Machine-learning estimates, not calculations

Calculations on the C_O-Sb_Zr complex in baddeleyite (ZrO2) with ML-estimated HSE06 yield an association energy for C_O(+4) + Sb_Zr(+1) → C_O–Sb_Zr(+5) of 0.26 eV.
With ML-r2SCAN, we obtain for interstitial Ni, q = +1 in Al2O3 (C2/m) (θ-phase) a long-range migration barrier of 0.23 eV.
With ML-HSE06, we obtain for Li on B's site next to Mg on B's site in hexagonal BN a pair binding energy at total charge 0 of 2.43 eV.
Calculations on a nearest-neighbor pair of interstitial N and a K interstitial in cubic BAs (F-43m) with estimated HSE06 yield a binding energy when E_F lies at the valence band's top of 0.38 eV.
With ML-HSE06, we obtain for a nearest-neighbor pair of substitutional tantalum on the hafnium sublattice and scandium substituting for zirconium in HfZrO4 (Pc) (an ordered alloy) an energy gain upon Sc_Zr(-1) + Ta_Hf(0) → Sc_Zr–Ta_Hf(-1) of 0.08 eV.
With ML-r2SCAN, we obtain for mobile interstitial Fe [0] in monoclinic HfO2 an energy barrier for diffusion (excluding formation) of 2.33 eV.
Calculations on Al on Si's site next to Bi on Si's site in 4H-SiC with estimated HSE06 yield a pair binding energy (Al_Si(-1) + Bi_Si(+1) → Al_Si–Bi_Si(0)) of 0.49 eV.
With ML-predicted HSE06, we obtain for the 1NN complex of Se substituting for Si with the Na interstitial in diamond cubic Si a binding energy (positive if they attract) (Se_Si(0) + Na_i(+1) + e⁻ → Se_Si–Na_i(0)) of 0.57 eV.
Calculations on B at a Si site next to Li at a Si site in alpha-quartz SiO2 (P3221) with surrogate HSE06 (remark: shallow levels aren't counted) yield a E_C − ε(-1/-2) of 4.2 eV.
With surrogate HSE06, we obtain for Mo on interstitial sites [+6] in TiO2 (I41/amd) (anatase) an energy barrier for diffusion (excluding formation) of 2.38 eV.
Calculations on a complex of Na occupying one Mg site and La substituting for Mg at nearest-neighbour separation in rock-salt MgO with ML-HSE06 (remark: shallow levels aren't counted) yield a +1/0 charge-state transition energy above the VBM of 0.02 eV.
Calculations on the Ag_In-N_O complex in bixbyite In2O3 (Ia-3) with surrogate HSE06 yield a E_B (neutral) of 2.86 eV.
With estimated HSE06, we obtain for Zr_i [+4] in AlAs (F-43m) (zinc-blende) a diffusion barrier of 2.21 eV.
Calculations on an extra N atom between lattice sites and the F-on-O substitution side by side in β-Ga2O3 with ML-estimated HSE06 (remark: shallow levels aren't counted) yield a CBM-referenced depth of ε(+2/+1) of 2.31 eV.
Calculations on mobile interstitial Pd in charge state +3 in SnO2 (rutile) with ML-r2SCAN yield a migration barrier of 0.97 eV.
With surrogate HSE06, we obtain for the Al_C-Cl_i complex in diamond a binding energy for all-neutral constituents of 4.13 eV.
Calculations on F occupying one O site paired with one Cu atom in place of a host Y atom at nearest-neighbour distance in bixbyite Y2O3 with ML-estimated HSE06 (remark: shallow levels aren't counted) yield a thermodynamic charge transition level (+1/0) from the valence band of 1.19 eV.
With ML-estimated HSE06, we obtain for a complex of an interstitial H atom and Sn on the Si sublattice at nearest-neighbour separation in beta-Si3N4 (remark: shallow levels aren't counted) a ε(+1/-1) referenced to the valence band edge of 2.87 eV.
Calculations on a complex of a Se_P substitution and a lithium interstitial in zinc-blende GaP (F-43m) with ML-estimated HSE06 yield a complex binding energy with E_F at the conduction band's bottom of -0.15 eV.
Calculations on the nearest-neighbour configuration of a single K interstitial and interstitial Cl in zinc-blende ZnSe with ML-estimated HSE06 yield a binding energy associated with Cl_i(+1) + K_i(+1) → Cl_i–K_i(+2) of -0.09 eV.
With ML-HSE06, we obtain for Ge occupying one Ga site and a single N atom replacing Ga side by side in wurtzite GaN (P63mc) (remark: shallow levels aren't counted) a transition level above valence band (+1/0) of 2.22 eV.
With ML-estimated r2SCAN, we obtain for the +2 state of C(i) in GeO2 (rutile) an energy barrier for diffusion (excluding formation) of 1.73 eV.
With ML-predicted HSE06, we obtain for the Mn_Mo-Ti_Mo pair in molybdenite (MoS2) (P63/mmc) a reaction energy gain for Mn_Mo(0) + Ti_Mo(-1) → Mn_Mo–Ti_Mo(-1) of 0.63 eV.
Calculations on the In-on-Zn substitution as a nearest neighbour of an interstitial Ni atom in ZnTe (F-43m) with estimated HSE06 yield a binding energy (positive if they attract) (Fermi level at the conduction band's bottom) of 0.1 eV.
With surrogate HSE06, we obtain for the Cl_N-W_Al pair in 2H-AlN (remark: shallow levels aren't counted) a E(+4/+3) − E_VBM of 1.56 eV.
Calculations on Cu migration by the interstitial mechanism in WSe2 (P63/mmc) (bulk 2H, charge +1) with ML-predicted r2SCAN yield a migration enthalpy of 0.74 eV.
Calculations on Se interstitial, q = +2 in La2O3 (hexagonal) with surrogate HSE06 yield an energy barrier for diffusion (excluding formation) of 1.3 eV.
Calculations on B interstitial [-1] in YF3 (Pnma) (orthorhombic) with estimated r2SCAN yield a migration barrier of 1.07 eV.
Calculations on the +1 state of B(i) in ZnO (P63mc) (wurtzite) with ML-predicted r2SCAN yield an activation energy for migration of 1.06 eV.